Estimated by a model fitted to DFT

[ML-estimated r2SCAN+rVV10] HfH2(101) [I4/mmm] on a LaGa2(10-12) [P6/mmm] substrate: ideal work of separation = 1.7 J/m²
[ML-estimated r2SCAN+rVV10] TbHg(110) [Pm-3m] on an AlP(110) [F-43m] substrate (remark: this method failed a lab check: work of separation): ideal work of separation = 1.9 J/m²